Estimates, from a fitted model

> what's the room-temperature ML-estimated refraction index of As₂O₆Sr?
1.76

Sr3Ti3Al2H12S18 features an ML-estimated index of refraction of 2.24.

Thanks — so NaInGe2S6 has an ML-estimated refractive index of 2.31, right?